Ca2Y2Mg2O9 (space group No. 160), Y–Ca antisite pair, charge: 0 by ML-r2SCAN → energy required to interchange two atoms on nearby lattice sites -0.13 eV
BaAl2SiGe (space group No. 14) by ML-r2SCAN → shear modulus of elasticity 38.1 GPa
Al2InFe3Cu2AgS9 (space group C222), carriers: holes by ML-HSE06 with spin-orbit coupling where it matters, averaged at 300 K, over all directions → average hole effective mass (HSE06) 3.5 m_e
FrCs2NaSe2 (space group Imma) by ML-r2SCAN → ε∞ 3.72
NaScTi2O6 (0001) (space group No. 148) by ML-r2SCAN+D4 → surface energy σ 0.52 J/m2
Ga4V2O11 (space group No. 155) by ML-r2SCAN → formation energy from the elements -2.21 eV/atom
Ca2Cd2GeTe5 (30-2) (space group No. 5) by ML-r2SCAN+rVV10 → surface energy σ 0.43 J/m2
MgIn2S4 (space group I-4) by ML-r2SCAN+rVV10 → predicted bandgap 2.47 eV
Al(111) in contact with Li2SiO3(100) by ML-r2SCAN+rVV10 with HSE06 band edges → φBn 2.48 eV
B6P(10-11) with a RuO2(110) overlayer by ML-r2SCAN+rVV10 (remark: this method failed a lab check) → work of separation (WoS) 3.37 J/m2
amorphous Si58La29Mg13 oxide by ML-r2SCAN (remark: a learned potential made the glass) → predicted band gap (tail states included) 4.51 eV
Ca(111) in contact with YAlO3(100) by ML-r2SCAN+rVV10 with HSE06 band edges → φBn 2.23 eV